According to ML-r²SCAN, a-Fe–Ga–Co–Ta (61 at.% Fe, 22 at.% Ga, 11 at.% Co and 6 at.% Ta) (remark: a learned potential made the glass; the modulus is about 15% above a fully relaxed glass's) has an E-modulus of 134 GPa.
According to ML-r²SCAN, a-Co–Al–Si–B (68 at.% Co, 21 at.% Al, 4 at.% Si and 7 at.% B) (remark: a learned potential made the glass; the modulus is about 15% above a fully relaxed glass's) has an E-modulus of 160 GPa.